# Predictions of a model fitted to DFT (not calculations)

TiSb$_{2}$(110) [I4/mcm] on AlSb(100) [F-43m], lattice match 2; ML-r²SCAN+rVV10 (remark: this method failed a lab check); work of separation W$_{sep}$: 1.4 J m-2
Sr$_{2}$TiO$_{4}$(001) [I4/mmm] on Rb$_{2}$P$_{3}$(111) [Fmmm]; ML-r²SCAN+rVV10 (remark: this method failed a lab check); work of separation W$_{sep}$: 0.4 J m-2
IrO$_{2}$(100) [P4$_{2}$/mnm] on AlN(11-20) [P6$_{3}$mc], lattice match 2; ML-r²SCAN+rVV10 (remark: this method failed a lab check); work of separation W$_{sep}$: 2.9 J m-2
ThNi$_{2}$(10-10) [P6/mmm] on Bi$_{2}$Te$_{3}$(0001) [R-3m]; ML-r²SCAN+rVV10 (remark: this method failed a lab check); work of separation W$_{sep}$: 2.3 J m-2
Mo$_{5}$Si$_{3}$(110) [I4/mcm] on Ru(0001) [P6$_{3}$/mmc]; ML-r²SCAN+rVV10 (remark: this method failed a lab check); work of separation W$_{sep}$: 5.2 J m-2
Pnma PdSi(011) on P4/nmm LaOF(001); ML-r²SCAN+rVV10 (remark: this method failed a lab check); work of separation W$_{sep}$: 1.1 J m-2
Ti$_{5}$Te$_{4}$(110) [I4/m] on W$_{5}$Te$_{4}$(110) [I4/m], lattice match 2; ML-r²SCAN+rVV10 (remark: this method failed a lab check); work of separation W$_{sep}$: 0.7 J m-2
Li$_{2}$S(110) [Fm-3m] on PrBr$_{3}$(10-10) [P6$_{3}$/m]; ML-r²SCAN+rVV10 (remark: this method failed a lab check); work of separation W$_{sep}$: 0.3 J m-2